orthorhombic GdLa7O12 [I2_12_12_1]
functional: ML-r²SCAN
m_h: 6 m_0